Compound & Symmetry & Case & Method & Result \\
\hline
PbTiO$_{2}$ & C2/m, #12 & (010) facet & ML-RPBE & DFT (RPBE) adsorption energy for S* -0.66 eV \\
Ge$_{3}$Rh$_{4}$Si & I4/mmm, #139 & (114) facet & ML-RPBE & DFT (RPBE) adsorption energy for H* -0.18 eV \\
NaW2N3 & R-3m & (01-12) surface & ML-r2SCAN & CH$_{3}$ adsorption energy (r2SCAN) -0.29 eV \\
CuAlSnSe$_{4}$ & I$\bar{4}$, #82 & (121) facet & an ML model of the study of adsorption in HSE06 (starting from r2SCAN's structures) & HSE06 adsorption energy of CH$_{3}$ 0.42 eV \\
Ti$_{2}$RhGa$_{3}$ & P6$_{3}$/mmc, #194 & (0001) facet & ML-r2SCAN & OH adsorption energy (r2SCAN) -1.53 eV \\
SrLaMnFeCo2Ni2 & Fm-3m & (110) surface & an ML model of the study of adsorption in HSE06+D4 (starting from r2SCAN+rVV10's structures) & HSE06-D4 E$_{ad}$ of S -3.24 eV \\
Ti$_{3}$W$_{4}$C$_{5}$ & R$\bar{3}$m, #166 & (10$\bar{1}$1) facet & ML-RPBE & DFT (RPBE) adsorption energy for O* -1.63 eV \\
LaPdCu$_{2}$ & Cmcm, #63 & (100) facet & ML-RPBE & DFT (RPBE) adsorption energy for H* -0.45 eV \\
Zr$_{4}$TiN$_{6}$ & Cmcm, #63 & (001) facet & an ML model of the study of adsorption in HSE06 (starting from r2SCAN's structures) & HSE06 adsorption energy of CO -1.04 eV \\
MnCr5Co2B2 & Pnma & (110) surface & ML-r2SCAN & DFT-r2SCAN adsorption energy of atomic sulfur -3.01 eV \\
V$_{11}$CrB$_{8}$ & P2/m, #10 & (001) facet & an ML model of the study of adsorption in HSE06+D4 (starting from r2SCAN's structures) & HSE06-D4 E$_{ad}$ of H -1.38 eV \\
AgGa$_{3}$ & I4/mmm, #139 & (112) facet & ML-RPBE & DFT (RPBE) adsorption energy for H* 0.42 eV \\